Surrogate-model predictions

With ML-HSE, we obtain for interstitial lithium adjacent to silver at the zirconium position in baddeleyite (ZrO2) an E_b (> 0 is attractive) for neutral defects of 4.97 eV. Calculations on tin at the hafnium position adjacent to lutetium at the hafnium position in o-HfO2 (space group Pca2_1) with ML-estimated HSE yield an E_b (> 0 is attractive) for neutral defects of 0.14 eV.